Neither calculated nor measured, every value below is a machine-learned model's estimate of what the named method would find. Some random noise has been added.

In the case of a defect pair of N substituting for S and Sb substituting for S (N$_{\mathrm{S}}$–Sb$_{\mathrm{S}}$) in molybdenite (molybdenum disulphide) (P6$_{3}$/mmc, no. 194), the pair binding energy (isolated defects minus complex) for neutral pair from neutral constituents from ML-estimated HSE06 is 0.5 eV.
The short answer is that the ML-estimated HSE06 E_bind for neutral pair from neutral constituents (energy released on pairing) for F on As's site next to F on As's site in cubic BAs (F-43m) is about 1.3 eV.
Using ML-estimated HSE06, we find that the binding energy E_b (> 0 is attractive) for neutral defects for the complex formed by Be replacing Al and the Ni interstitial (Be_Al–Ni_i) in AlAs is about 1.83 eV.
Within the ML-estimated HSE06 approximation, the binding energy (positive if they attract) (between neutral defects) for N substituting for Te next to Si substituting for Te in cubic zinc telluride takes the value about -0.1 eV.
